A machine-learned model estimated all of the following values to approximate the stated functional; they are not calculations or measurements. Some random noise has been added.

In the ML-HSE06 description of a Bi substitutional on N complexed with a C interstitial defect (Bi_N–C_i) in β-Si3N4 (P63/m), the association energy for neutral defects (positive = bound) is about -0.4 eV.
Note on a defect pair of selenium replacing oxygen and an interstitial manganese atom in theta-alumina: Eb for neutral pair from neutral constituents (> 0 is attractive) with ML-HSE06 is -0.2 eV.
Density functional theory with ML-HSE06 puts the binding energy Eb (isolated defects minus complex) for neutral defects for selenium replacing fluorine complexed with arsenic replacing fluorine in fluorite calcium difluoride at about 2.4 eV.
In ML-HSE06, the binding energy E_b (energy cost of separating the pair) for neutral defects associated with the Hf-Sn pair (Hf(Ca)–Sn(Ca)) in fluorite calcium fluoride is 1.3 eV.
Based on ML-HSE06, the binding energy E_b (energy released on pairing) for neutral defects for Cu at the Sc position next to Sb at the Sc position in cubic O₃Sc₂ (Ia3̄) is estimated at 5.2 eV.
Checked the ML-HSE06 Eb (neutral pair from neutral constituents, positive means attraction) for the complex formed by an Al atom occupying a Mg lattice site and the F interstitial in MgO and got about 5.01 eV.
Turning to substitutional Au on the Zn site neighboring an interstitial Sc atom in ZnO, the ML-HSE06 E_bind (positive if bound) for neutral pair from neutral constituents amounts to about 4.43 eV.
Our ML-HSE06 estimate of the complex binding energy for neutral defects (isolated defects minus complex) for the complex formed by tungsten incorporated on the boron sublattice and a chromium interstitial defect in zinc-blende boron nitride is 0.9 eV.
Result for the Sb–Mo complex (Sb_{O}–Mo_{i}) in Cu2O (cuprous oxide) (Pn-3m, no. 224), ML-HSE06 level, binding energy (positive if they attract) (between neutral defects): about 2.1 eV.
